These calculated values have been blurred a little, so none is exact

| Formula | Symmetry | System | Theory | Remark | Result |
|---|---|---|---|---|---|
| diamond cubic Si | - | substitutional P atom adjacent to a C interstitial | approximate hybrid DFT (HSE06) | - | pair binding energy for P$_{\mathrm{Si}}^{+}$ + C$_{\mathrm{i}}^{0}$ -> (P$_{\mathrm{Si}}$–C$_{\mathrm{i}}$)$^{+}$ (energy released on pairing) 0.44 eV |
| HfSiO$_4$ | #141 | F-for-O substitution adjacent to a N-for-O substitution | approximate hybrid DFT (HSE06) | - | pair binding energy for F$_{\mathrm{O}}^{+}$ + N$_{\mathrm{O}}^{2+}$ -> (F$_{\mathrm{O}}$–N$_{\mathrm{O}}$)$^{3+}$ (energy released on pairing) -0.94 eV |
| baddeleyite (ZrO$_2$) | - | C-for-O substitution adjacent to a Ti-for-Zr substitution | approximate hybrid DFT (HSE06) | - | (2+/2-) CTL above the VBM 2.86 eV |
| ordered Hf$_{0.5}$Zr$_{0.5}$O$_2$ | #7 | C-for-O substitution adjacent to a N-for-O substitution, an ordered alloy | approximate hybrid DFT (HSE06) | a level of C_O–N_O may be missing | pair binding energy for C$_{\mathrm{O}}^{2+}$ + N$_{\mathrm{O}}^{-}$ -> (C$_{\mathrm{O}}$–N$_{\mathrm{O}}$)$^{+}$ (energy released on pairing) 2.57 eV |
| sapphire (Al$_2$O$_3$) | - | N-for-O substitution adjacent to a Cu interstitial | approximate hybrid DFT (HSE06) | the host may rearrange around N_O–Cu_i(-2) | (0/2-) CTL above the VBM 7.52 eV |
| diamond-cubic Ge | - | substitutional S atom adjacent to a F interstitial | approximate hybrid DFT (HSE06) | - | pair binding energy for S$_{\mathrm{Ge}}^{2+}$ + F$_{\mathrm{i}}^{-}$ -> (S$_{\mathrm{Ge}}$–F$_{\mathrm{i}}$)$^{+}$ (energy released on pairing) 1.62 eV |
| zinc-blende GaAs | - | O-for-As substitution adjacent to an As vacancy defect | approximate hybrid DFT (HSE06) | the host may rearrange around O_As–v_As(+2); the host may rearrange around O_As–v_As(0); O_As–v_As can rearrange into a lower defect | (2+/0) CTL above the VBM 0.67 eV |
| wurtzite AlN | #186 | Ca-for-Al substitution adjacent to a H interstitial | approximate hybrid DFT (HSE06) | - | pair binding energy for Ca$_{\mathrm{Al}}^{-}$ + H$_{\mathrm{i}}^{-}$ -> (Ca$_{\mathrm{Al}}$–H$_{\mathrm{i}}$)$^{2-}$ (energy released on pairing) 0.05 eV |
| monoclinic HfO$_2$ | #14 | Ba-for-Hf substitution adjacent to a Sn-for-Hf substitution | approximate hybrid DFT (HSE06) | the host may rearrange around Ba_Hf–Sn_Hf(0) | (0/-) CTL below the CBM 3.8 eV |
| zinc-blende GaP | #216 | N-for-P substitution adjacent to an O-for-P substitution | approximate hybrid DFT (HSE06) | - | pair binding energy for N$_{\mathrm{P}}^{0}$ + O$_{\mathrm{P}}^{-}$ -> (N$_{\mathrm{P}}$–O$_{\mathrm{P}}$)$^{-}$ (energy released on pairing) 0.64 eV |
| Y2O3 | Ia-3 | Ta migration by the interstitial mechanism, bixbyite, charge +2, unpaired electrons: 3 | approximate DFT (r2SCAN) | If the spin changes on the way, to 1 unpaired electrons, the barrier in r2SCAN could be as low as 2.12 eV; If the spin changes on the way, to 1 unpaired electrons, the barrier in HSE06 could be as low as 2.26 eV | E$_m$ (3D) 2.32 eV |
| 3C-SiC | - | H interstitial adjacent to a H interstitial | approximate hybrid DFT (HSE06) | - | pair binding energy for H$_{\mathrm{i}}^{+}$ + H$_{\mathrm{i}}^{+}$ -> (H$_{\mathrm{i}}$–H$_{\mathrm{i}}$)$^{2+}$ (energy released on pairing) -0.59 eV |
| hcp Co | - | diffusion of Co-site Re via Co vacancies | approximate DFT (r2SCAN) | - | E$_m$ (3D) 0.33 eV |
| fluorite-type CaF$_2$ | - | Ta$_{\mathrm{i}}$ diffusion, +2 charge state, unpaired electrons: 1 | approximate DFT (r2SCAN) | - | E$_m$ (3D) 3.17 eV |
| alpha-quartz SiO$_2$ | #154 | C-for-O substitution adjacent to a Hf-for-Si substitution | approximate hybrid DFT (HSE06) | C_O–Hf_Si(-2) has rearranged away from the named sites | pair binding energy for C$_{\mathrm{O}}^{2-}$ + Hf$_{\mathrm{Si}}^{0}$ -> (C$_{\mathrm{O}}$–Hf$_{\mathrm{Si}}$)$^{2-}$ (energy released on pairing) 1.74 eV |
| wurtzite GaN | P63mc | Mg on Ga's site next to interstitial F | approximate hybrid DFT (HSE06) | Mg_Ga–F_i can rearrange into a lower defect | (-/2-) CTL below the CBM 1.62 eV |
| beta-Ga$_2$O$_3$ | - | Sn-for-Ga substitution adjacent to a Zn-for-Ga substitution | approximate hybrid DFT (HSE06) | - | pair binding energy for Fermi level at the host's own trapped hole's level (energy released on pairing) -0.2 eV |
| molybdenite (MoS$_2$) | #194 | C-for-S substitution | approximate hybrid DFT (HSE06) | - | (-/2-) CTL above the VBM 1.18 eV |
| InGaZnO$_4$ | #10 | Sn-for-Ga substitution adjacent to a W-for-In substitution, an ordered alloy | approximate hybrid DFT (HSE06) | Sn_Ga–W_In(+4) can rearrange into a lower defect; Sn_Ga–W_In(+4) may not be converged; W_In(+3) may not be converged | pair binding energy for Sn$_{\mathrm{Ga}}^{+}$ + W$_{\mathrm{In}}^{3+}$ -> (Sn$_{\mathrm{Ga}}$–W$_{\mathrm{In}}$)$^{4+}$ (energy released on pairing) -0.84 eV |
| rutile GeO2 | P42/mnm | vacancy of O next to a vacancy of O | approximate hybrid DFT (HSE06) | - | pair binding energy for neutral pair from neutral constituents (energy released on pairing) 1.35 eV |
| zircon-type ZrSiO$_4$ | - | W$_{\mathrm{i}}$ diffusion, +6 charge state | approximate DFT (r2SCAN) | - | E$_{mig}$ along [0 0 1] 1.61 eV |
| bixbyite In$_2$O$_3$ | - | Br$_{\mathrm{i}}$ diffusion, +1 charge state | approximate hybrid DFT (HSE06) | - | E$_m$ (3D) 1.38 eV |
| diamond (C) | - | substitutional P atom adjacent to a H interstitial | approximate hybrid DFT (HSE06) | - | pair binding energy for neutral pair from neutral constituents (energy released on pairing) 2.59 eV |
| wurtzite ZnO | P63mc | Li on Zn's site next to S on O's site | approximate hybrid DFT (HSE06) | - | (+/-) CTL above the VBM 0.9 eV |
| MgO | #225 | F-for-O substitution adjacent to a F-for-O substitution | approximate hybrid DFT (HSE06) | - | pair binding energy for F$_{\mathrm{O}}^{+}$ + F$_{\mathrm{O}}^{+}$ -> (F$_{\mathrm{O}}$–F$_{\mathrm{O}}$)$^{2+}$ (energy released on pairing) -0.97 eV |
| bcc Mo | - | diffusion of Mo-site Ge via Mo vacancies | approximate DFT (r2SCAN) | - | E$_m$ (3D) 1.29 eV |